{"compound": "Fm-3m SrCl2(110) on Pnma NdYO3(100)", "method": "ML-r2SCAN+rVV10 with HSE06 band edges", "remark": "4f levels left out", "valence offset (film less substrate) [eV]": -1.25}
{"compound": "amorphous 31.7Al2O3–27B2O3–41.3SiO2 (mol%)", "method": "ML-r2SCAN+rVV10", "remark": "a learned potential made the glass", "density [g/cm³]": 2.36}
{"compound": "Zr2TiIr3", "space_group": "Immm", "method": "ML-r²SCAN", "bulk modulus [GPa]": 213}
{"compound": "monolayer ZrNCl on HfSiS", "method": "ML-r2SCAN+rVV10", "unrelaxed work of separation [J/m²]": 0.24}
{"compound": "calcium heptafluorotantalate (CaTaF7)", "space_group": "No. 11", "method": "ML-PBE0", "static dielectric constant": 9.6}
{"compound": "CrCuTeO6", "space_group": "No. 102", "method": "ML-r²SCAN", "estimated band gap [eV]": 0.04}
{"compound": "(001) Zn5Rh6W surface", "space_group": "No. 65", "method": "ML-r²SCAN", "work function [eV]": 4.41}
{"compound": "amorphous Zr86N14 oxide", "method": "ML-r2SCAN+rVV10", "remark": "a learned potential made the glass", "Young's modulus [GPa]": 134}
{"compound": "Ge(TeO3)2", "space_group": "P21/c", "system": "S on O's site", "method": "ML-r2SCAN with HSE06 band edges", "remark": "further charges may be stable", "transition level above valence band (0/-1) [eV]": 4.60}
{"compound": "TiPtO3", "space_group": "R3c", "system": "(11-20) surface", "method": "ML-r²SCAN", "ionization potential [eV]": 5.77}
{"compound": "ScSe4", "space_group": "No. 124", "method": "ML-r2SCAN+rVV10", "shear modulus [GPa]": 28.5}
{"compound": "GaHg2AgS4", "space_group": "No. 6", "method": "ML-r2SCAN+rVV10", "estimated band gap [eV]": 0.07}